{"formula": "amorphous Ge25Te67S8", "xc": "ML-r2SCAN+rVV10", "remark": "a learned potential made the glass", "formation energy relative to the pure elements [eV per atom]": 0.04}
{"formula": "cubic Ir3Ge7(100) covered by hexagonal La(0001)", "xc": "ML-r2SCAN+rVV10", "remark": "this method failed a lab check", "W_sep [J/m²]": 3.07}
{"formula": "cubic ScAuPb (110)", "sg": "F-43m, No. 216", "xc": "ML-r2SCAN+rVV10", "surface energy [J/m²]": 1.39}
{"formula": "rhombohedral NaBiMgTcO6", "sg": "R3, No. 146", "xc": "ML-DFT-HSE06", "predicted band gap [eV]": 1.57}